However they are worded, all statements below give machine-learned estimates of the named method's results, not calculations or measurements. Some random noise has been added.

Property: separation energy per unit area (after relaxation, impurity kept on the side that minimizes the energy); system: the Co(0001)/Li3PO4(110) (lithiophosphate structure) stack with 7.8 atoms of S per square nanometre between the layers (remark: this method failed a lab check: a work of adhesion's change between two substrates); ML-r2SCAN+rVV10 value: about 0.3 J/m2.
The ML-r2SCAN data give the relaxed work of separation (cost per unit area of detaching the film, with the impurity on the more favourable face) for the Li(110)/TaN-ended ε-Fe2N-type Ta2N(-12-11) interface with 13.7 atoms/nm² of Cl (remark: not checked against measurements) as 0.0 J/m2.
Density functional theory with ML-r2SCAN+rVV10 puts the relaxed separation work (lower of the values for leaving the impurity on the film or on the substrate) for the Nb(110)/YF3(010) (β-YF3 structure) stack with a sheet density of 6.0e14 C atoms per cm² between the layers (remark: this method failed a lab check: a work of adhesion's change between two substrates) at about 0.79 J/m².
Note that the ML-r2SCAN+rVV10 impurity-modified work of separation for Ag(111) in contact with N-ended Ta2N(-12-11) (ε-Fe2N structure) across an interface containing a sheet density of 5.9e14 O atoms per cm² (remark: this method has passed no lab check, and failed one on pairs that react) is 1.1 J/m².
